Estimates, from a fitted model

Table. ML-estimated bulk modulus [GPa].
Dy₄CO₈: 147
chromium(VI) sulfide (CrS₃) (No. 40): 44.8
Ho₂C₃N₆: 91
EuGeF₇: 43.2
Be2SiSe4: 65
Hg₂TiO₄: 81
HfMoCr2O8: 168
YbIn4Ir: 84
NbGe₄: 124
Zn₂Re: 157
Sr₂Li₃O₄: 83
YAs₁₂Ru₄: 133
Cr₂MoO₈: 28.6
HoInGe: 71
ordered Mg₀.₆Hg₀.₄: 45.9
Mg₃ZrSrP₄: 60